Surrogate-model predictions

film of P63/mmc Ti2GaC(0001) on P63/mmc K3P(0001) / ML-estimated r2SCAN+rVV10 (remark: this method failed a lab check: work of separation) / interface separation energy: 0.6 J/m^2
Ag(111) in contact with RhSi(110) (FeSi structure) / ML-estimated r2SCAN+rVV10 (remark: this method has passed no lab check, and failed one on pairs that react) / work of interfacial separation per unit area: 2.2 J/m^2
film of Fd-3m LaRh2(110) on P42/mnm IrO2(100) / ML-estimated r2SCAN+rVV10 / interface separation energy: 4 J/m^2
film of P63/mmc Mg(10-11) on Cmc21 Ag2GeS3(010) / ML-estimated r2SCAN+rVV10 (remark: this method failed a lab check: work of separation) / interface separation energy: 1.7 J/m^2
I-42m Cu2ZnSiTe4(110) on Pnma LaLuO3(100) / ML-estimated r2SCAN+rVV10 / interface separation energy: 0.8 J/m^2
film of I4/mcm Pt3Ge(101) on Pm-3m ScRh3(100) / ML-estimated r2SCAN+rVV10 / interface separation energy: 4 J/m^2
Cmce Ga(100) on Pm-3m TiRe(110) / ML-estimated r2SCAN+rVV10 / interface separation energy: 3.7 J/m^2
P42/mnm MoO2(100) on Fm-3m Li2Se(111) / ML-estimated r2SCAN+rVV10 (remark: this method failed a lab check: work of separation) / interface separation energy: 0.5 J/m^2
film of Cmcm TiSi2(010) on I4/mcm TlInTe2(110) / ML-estimated r2SCAN+rVV10 (remark: this method failed a lab check: work of separation) / interface separation energy: 1.6 J/m^2
Im-3m Nb(110) on Immm Na2PtO2(010) / ML-estimated r2SCAN+rVV10 (remark: this method failed a lab check: work of separation) / interface separation energy: 1.7 J/m^2
film of I41md NbAs(101) on Pm-3m HoRh(100) / ML-estimated r2SCAN+rVV10 / interface separation energy: 3.8 J/m^2
film of Fm-3m Pt(100) on P6/mmm YbSi2(11-20) / ML-estimated r2SCAN+rVV10 / interface separation energy: 4.2 J/m^2
P63/mmc Ti(10-10) on Im-3m Fe(110) / ML-estimated r2SCAN+rVV10 / interface separation energy: 5.3 J/m^2
film of C2/m Hf2Te(100) on I4/mcm Nb5Ge3(110) / ML-estimated r2SCAN+rVV10 / interface separation energy: 2.6 J/m^2
film of P-6m2 NbN(10-10) on P63/m PrBr3(10-11) / ML-estimated r2SCAN+rVV10 (remark: this method failed a lab check: work of separation) / interface separation energy: 0.3 J/m^2
film of Pm-3m HoRh(111) on Pm-3m SrTl(111) / ML-estimated r2SCAN+rVV10 / interface separation energy: 2.3 J/m^2
P63/mmc Zr(10-11) on Fm-3m Ag(110) / ML-estimated r2SCAN+rVV10 / interface separation energy: 2.9 J/m^2
Pm-3m TiIr3(110) on Fm-3m Co2FeAl(110) / ML-estimated r2SCAN+rVV10 / interface separation energy: 5.1 J/m^2
film of P63/mmc MoS2(0001) on Pnma NdRhO3(011) / ML-estimated r2SCAN+rVV10 / interface separation energy: 0.7 J/m^2
P63mc GaN(11-20) on F-43m GaAs(110) / ML-estimated r2SCAN+rVV10 / interface separation energy: 1.2 J/m^2
Pa-3 PdAs2(111) on R-3m Bi2Te2S(0001) / ML-estimated r2SCAN+rVV10 (remark: this method failed a lab check: work of separation) / interface separation energy: 0.8 J/m^2
film of Fm-3m AcH2(111) on Pm-3m FeNi3(111) / ML-estimated r2SCAN+rVV10 / interface separation energy: 2.4 J/m^2
film of Amm2 KNbO3(100) on Fdd2 Sr3P4(100) / ML-estimated r2SCAN+rVV10 / interface separation energy: 0.5 J/m^2
film of Fm-3m TbAs(100) on P213 RuSi(100) / ML-estimated r2SCAN+rVV10 (remark: this method failed a lab check: work of separation) / interface separation energy: 2.1 J/m^2